Surrogate-model predictions

ML-estimated r2SCAN+rVV10 predicts that hafnium (0001) on an InGaO3 (0001) substrate (remark: this method failed a lab check: work of separation) has a work of separation of 4.56 J/m². ML-estimated r2SCAN+rVV10 predicts that Pt6Si5 (001) on a Fe3Al2Si4 (001) substrate has a work of separation of 4.21 J/m². ML-estimated r2SCAN+rVV10 predicts that I-42d ZnGeP2(110) on F-43m NbRuSb(110) has a work of separation of 2.12 J/m². ML-estimated r2SCAN+rVV10 predicts that potassium auride oxide (100) on a strontium molybdate (112) substrate has a work of separation of 0.52 J/m². ML-estimated r2SCAN+rVV10 gives Nb2B3 (010) on a Ca3SiO (001) substrate (remark: this method failed a lab check: work of separation) a work of separation of 1.27 J/m². ML-estimated r2SCAN+rVV10 predicts that ZrRu (100) on a copper zinc germanium sulfide (001) substrate (remark: this method failed a lab check: work of separation) has a work of separation of 3.01 J/m². ML-estimated r2SCAN+rVV10 gives Im-3m W(100) on P4/nmm NdSF(001) (remark: this method failed a lab check: work of separation) a work of separation of 2.24 J/m². ML-estimated r2SCAN+rVV10 predicts that rhodium (110) on a silicon (110) substrate (remark: this method failed a lab check: work of separation) has a work of separation of 5.44 J/m². ML-estimated r2SCAN+rVV10 gives zirconium carbide (001) covered by CuZn (110) (remark: this method has passed no lab check, and failed one on pairs that react) a work of separation of 2.25 J/m². ML-estimated r2SCAN+rVV10 predicts that magnesium silicon arsenide (101) on a lanthanum fluoride selenide (10-10) substrate has a work of separation of 0.67 J/m². ML-estimated r2SCAN+rVV10 gives I4/mmm WSi2(110) on P-3m1 CaZn2As2(10-11) (remark: this method failed a lab check: work of separation) a work of separation of 1.47 J/m². ML-estimated r2SCAN+rVV10 gives diamond-structured carbon (001) covered by iridium (001) (remark: this method failed its lab check) a work of separation of 4.08 J/m². ML-estimated r2SCAN+rVV10 predicts that Cmcm Hf3AlN(010) on Pa-3 PdSb2(110) has a work of separation of 3.78 J/m². ML-estimated r2SCAN+rVV10 predicts that Im-3m Cr(110) on R-3m TlSbTe2(0001) (remark: this method failed a lab check: work of separation) has a work of separation of 1.26 J/m². ML-estimated r2SCAN+rVV10 gives Cu3Au (110) on a Si3Ge (112) [diamond structure (110)] substrate (remark: this method failed a lab check: work of separation) a work of separation of 2.6 J/m². ML-estimated r2SCAN+rVV10 gives P63/mmc Ti2GaN(0001) on R-3m RbLuO2(0001) (remark: this method failed a lab check: work of separation) a work of separation of 0.48 J/m². ML-estimated r2SCAN+rVV10 gives P-421c Pd4Se(110) on Pnma LaGaO3(100) (remark: this method failed a lab check: work of separation) a work of separation of 1.61 J/m². ML-estimated r2SCAN+rVV10 predicts that Ba3P2O8 (0001) on a neodymium orthoborate (011) substrate has a work of separation of 1.18 J/m². ML-estimated r2SCAN+rVV10 gives HoTl (110) on a beryllium selenide (110) substrate (remark: this method failed a lab check: work of separation) a work of separation of 1.22 J/m². ML-estimated r2SCAN+rVV10 predicts that rutile-structured titanium dioxide (101) covered by lithium (110) (remark: this method failed a lab check: a work of adhesion's change between two substrates) has a work of separation of 2.07 J/m². ML-estimated r2SCAN+rVV10 gives copper dialuminide (110) on a dinickel boride (110) substrate a work of separation of 4.1 J/m². ML-estimated r2SCAN+rVV10 gives LiZn (100) on a PdP2O6 (010) substrate (remark: this method failed a lab check: work of separation) a work of separation of 1.37 J/m². ML-estimated r2SCAN+rVV10 gives I-4 Ni3P(100) on Fm-3m Ir(111) a work of separation of 3.92 J/m². ML-estimated r2SCAN+rVV10 predicts that molybdenum disilicide (110) on an Y2BiO2 (001) substrate has a work of separation of 2.68 J/m².